compound, space group, theory, result
monoclinic ZnBe7Li8Rb8Te16, Pm, ML-r2SCAN+rVV10, shear modulus 14.0 GPa
ScNi2 on CdTe(001), -, ML-DFT-r2SCAN, interface energy 0.38 J/m²